Surrogate-model predictions

- β-Ga2O3 in C2/m, 1NN complex of N at a site normally held by O with substitutional K on the Ga site: estimated HSE06 binding energy of the pair in charge state -1 1.09 eV
- 3C-SiC in F-43m, Ba_Si-F_i pair: ML-predicted HSE06 fixed-charge binding energy for Ba_Si(0) + F_i(-1) → Ba_Si–F_i(-1) 1.46 eV
- o-HfO2 in Pca21, Re occupying one Hf site adjacent to the B_Hf substitutional defect: ML-estimated HSE06 binding energy (positive if they attract) (between neutral defects) 3.31 eV
- alpha-Al2O3, F_i defect and the As_O substitutional defect on neighbouring sites: ML-predicted HSE06 binding energy (positive if they attract) (As_O(-1) + F_i(-1) → As_O–F_i(-2)) 0.09 eV
- diamond-cubic Ge in Fd-3m, complex of Zn replacing a Ge atom and interstitial Na: ML-predicted HSE06 binding energy (positive if they attract) (Zn_Ge(-2) + Na_i(+1) → Zn_Ge–Na_i(-1)) 0.71 eV
- wurtzite GaN, complex of Si in place of one Ga atom and Ti at a Ga site: ML-HSE06 reaction energy gain for Si_Ga(+1) + Ti_Ga(+1) → Si_Ga–Ti_Ga(+2) -0.43 eV
- HfZrO4 in Pc, substitutional Na on the Zr site immediately neighbouring Te occupying one O site, an ordered alloy: estimated HSE06 binding energy, neutral complex from neutral partners 3.98 eV
- monoclinic ZrO2, Al on Zr's site next to interstitial O: ML-estimated HSE06 stabilization energy of the pair in Al_Zr(-1) + O_i(0) → Al_Zr–O_i(-1) 0.55 eV
- rutile SnO2, Br replacing an O atom next to a Lu_Sn substitution: estimated HSE06 binding energy (positive if they attract) (Br_O(+1) + Lu_Sn(+1) → Br_O–Lu_Sn(+2)) 1.24 eV
- diamond cubic Si, complex of a Si self-interstitial and vanadium at an interstitial site: ML-estimated hybrid DFT (HSE06) binding energy (positive if they attract) (Si_i(0) + vanadium_i(+1) → Si_i–vanadium_i(+1)) 2.25 eV
- α-quartz SiO2 in P3221, nearest-neighbour configuration of a single Si atom replacing O and one Cu atom in an interstitial position: ML-predicted HSE06 binding energy (positive if they attract) (Si_O(+2) + Cu_i(+2) → Si_O–Cu_i(+4)) -1.51 eV
- 2H-MoS2, single Fe interstitial as a nearest neighbour of one Li atom in an interstitial position: ML-HSE06 complex binding energy for total charge +3 -0.64 eV
- wurtzite BeO, Ti on the Be sublattice and B substituting for Be side by side: ML-predicted HSE06 pair binding energy for a Fermi level at mid-gap -0.25 eV
- wurtzite AlN, vacancy on the Al sublattice in the first coordination shell of Mn substituting for Al: ML-predicted HSE06 binding energy (positive if they attract) (Mn_Al(+1) + v_Al(+1) → Mn_Al–v_Al(+2)) 0.38 eV
- In0.5Ga0.5As, with In and Ga in alternate (001) planes (the real alloy is mostly random), Lu_In substitutional defect with the O interstitial as its nearest neighbour: ML-estimated HSE06 neutral binding energy 0.34 eV
- SiGe, ordered as zinc blende (the real alloy is random), B occupying one Si site and the Al_Ge substitutional defect side by side: ML-HSE06 energy released by the reaction Al_Ge(-1) + B_Si(-1) → Al_Ge–B_Si(-2) -0.44 eV
- cubic BAs, complex of substitutional S on the As sublattice and a Cl_i interstitial: ML-estimated HSE06 binding energy (positive if they attract) (S_As(+1) + Cl_i(0) → S_As–Cl_i(+1)) 0.68 eV
- cubic BN, C_B-Mg_B complex: ML-predicted HSE06 stabilization energy of the pair in C_B(+1) + Mg_B(-1) → C_B–Mg_B(0) 1.15 eV
- zinc-blende CdTe in F-43m, Br on the Te site next to a F_Te substitution: ML-estimated HSE06 energy lowering upon pairing, Br_Te(+1) + F_Te(-1) → Br_Te–F_Te(0) 0.59 eV
- InGaZnO4 in P2/m, K substituting for In next to the In vacancy, an ordered alloy: ML-HSE06 equilibrium binding energy at the valence band's top 1.61 eV
- zinc-blende InP in F-43m, single Ta atom replacing In with a single H interstitial as its nearest neighbour: estimated HSE06 binding energy at E_F = the conduction band's bottom 0.8 eV
- rutile GeO2 in P42/mnm, Al_Ge-Ta_Ge complex: ML-HSE06 binding energy (positive if they attract) (Al_Ge(-1) + Ta_Ge(+1) → Al_Ge–Ta_Ge(0)) 0.49 eV
- fluorite CeO2, nearest-neighbour pair of the Mn_Ce substitutional defect and Si substituting for Ce: estimated HSE06 binding energy of the complex formed via Mn_Ce(0) + Si_Ce(0) → Mn_Ce–Si_Ce(0) 0.33 eV
- β-Si3N4, O_N-Re_Si pair: estimated HSE06 binding energy for all-neutral constituents 1.71 eV